# ML estimates for real and hypothetical materials (not first-principles results)

| crystal | symmetry | case | theory | remark | result |
|---|---|---|---|---|---|
| potassium tantalum technetium hydride (KTaTcH₆) | No. 216 | (1 1 1) facet | ML-DFT-r2SCAN | - | surface energy 0.42 J/m² |
| yttrium silver tin sulfide (YAgSnS₃) | No. 12 | - | ML-PBEsol+U | - | ion-clamped dielectric constant 10.4 |
| Ba0.5Pb0.5SnO3/BiScO3 on GdScO3(001) | - | - | an ML model of a dielectric-dependent hybrid+SOC | this method failed a lab check | conduction band offset of BiScO₃ with respect to Ba₀.₅Pb₀.₅SnO₃ 1.12 eV |
| Cu₃Mg₂B₃Te₈ | No. 17 | - | ML-DD-RSH-CAM with spin-orbit coupling | - | estimated band gap 1.89 eV |
| (0 0 1) intermetallic GaCo₃Al₂ surface | No. 123 | - | ML-RPBE | - | ΔE_H (RPBE) -0.50 eV |
| (1 1 0) intermetallic Y₃Au₈Al₃ surface | No. 12 | - | ML-DFT-r2SCAN | - | surface energy 1.13 J/m² |
| Nd₄Si₂O₇Se₃ | No. 141 | - | ML-r2SCANh | - | total (electronic + ionic) dielectric constant 17.7 |
| TiSi(210) [Pnma]/KPrTe₂(10-14) [R-3m] interface | - | - | ML-r2SCAN+rVV10 | this method failed a lab check | ideal work of separation (W_sep) 0.82 J/m² |
| amorphous IGZO (In:Ga:Zn = 37:33:30) | - | - | ML-r2SCAN+rVV10 | a learned potential made the glass | energy of formation ΔEf -1.79 eV per atom |
| Ba₂(OH)₂ICl | No. 156 | - | ML-DFT-r2SCAN | - | effective mass of holes 2.05 m_0 |
| P₂O₃(SeO₄)₂ | No. 15 | P self-interstitial | ML-r2SCAN with HSE06 band edges | further charges may be stable | (0/1−) level relative to the valence band maximum 3.11 eV |
| PtTi on amorphous HfO2 with 7 O/nm² between them | - | - | ML-DFT-r2SCAN | a learned potential made the glass | unrelaxed work of adhesion 4.07 J/m² |
| amorphous Te-Hf-Se-In (28 at.% Hf, 24 at.% Se and 7 at.% In, balance Te) | - | - | ML-DFT-r2SCAN | a learned potential made the glass | dielectric constant κ (static) 20.9 |
| scandium nickel phosphide (ScNi₂P₂) | No. 139 | neutral vacant P site, P-rich regime | ML-DFT-r2SCAN | - | ΔEf 2.38 eV |
| lanthanum magnesium aluminum silicide (La₄Mg₂AlSi) | No. 65 | - | ML-DFT-r2SCAN | - | intrinsic resistivity at 300 K 117 micro-ohm cm |
| barium mercury oxide (Ba₄HgO₅) | No. 87 | - | ML-DFT-r2SCAN | - | total (electronic + ionic) dielectric constant 42.6 |
| amorphous SiO₂/HfO₂ with a mixed-oxide dipole layer (75% Mo, 25% Gd) | - | - | ML-DFT-r2SCAN | a learned potential made the glass; this method failed a lab check; the HfO2 is largely crystalline | Vth change -0.271 V |
| amorphous strontium zirconium oxide (Sr₀.₉₁Zr₀.₀₉O₁.₀₉) | - | - | ML-r2SCAN+rVV10 | a learned potential made the glass | modulus of elasticity in tension 55 GPa |
| W₃O₇N | No. 38 | - | ML-DFT-r2SCAN | - | E_form -2.02 eV per atom |
| P-6m2 ZrTe(11-20) on Ia-3 AgPF6(100) | - | - | ML-r2SCAN+rVV10 with HSE06 band edges | this method failed a lab check | Schottky barrier Φn 1.10 eV |
| Sc3OsMo2C6 | Cm | - | ML-DFT-r2SCAN | - | E_form -0.39 eV per atom |
| interface of β-(In₀.₁₂₅Ga₀.₈₇₅)₂O₃ with β-(Al₀.₃₇₅Ga₀.₆₂₅)₂O₃ grown on β-AlIn₀.₂₅Ga₀.₇₅O₃(001) | - | - | an ML model of a dielectric-dependent hybrid+SOC | this method failed a lab check | valence band offset of β-In₀.₂₅Ga₁.₇₅O₃ with respect to β-Al₀.₇₅Ga₁.₂₅O₃ 0.06 eV |
| Al₁₄O₂₀S | No. 2 | - | ML-DFT-r2SCAN | - | E_form -3.19 eV per atom |
| HBrO₃ | No. 19 | neutral vacant H site, H-rich regime | ML-r2SCAN+rVV10 | - | ΔEf 2.73 eV |
| KAgTeBr6 | P312 | - | ML-DFT-r2SCAN | - | Tr(κL)/3 of the isotopically pure material at room temperature (BTE, r2SCAN functional) 0.35 W/(m K) |
| interface between Na(110) and B-terminated ReB₂(0001) | - | - | ML-r2SCAN+rVV10 | this method failed a lab check | separation work 1.48 J/m² |
| V4PtAg5N2 | P-6m2 | - | ML-DFT-r2SCAN | - | estimated band gap 0.00 eV |
| Pb(001) on N-ended TaN(0001) (tungsten carbide structure) | - | - | ML-r2SCAN+rVV10 | this method failed a lab check | separation work 1.66 J/m² |
| (1 1 1) intermetallic Ca₂Ir surface | No. 225 | - | ML-r2SCAN+rVV10 | - | work function Φ 2.64 eV |
| strontium zinc fluoride (SrZnF₄) | No. 62 | (0 1 1) facet | ML-DFT-r2SCAN | - | valence band maximum below the vacuum level 7.53 eV |
| PtIn | Pm-3m | Pt and In on each other's sites, charge: 0 | ML-DFT-r2SCAN | - | total energy change on exchanging the positions of two nearby atoms 1.56 eV |
| (1 0 0) ZnCd₂Se₂S surface | No. 36 | - | ML-r2SCAN+rVV10 | - | surface energy 0.46 J/m² |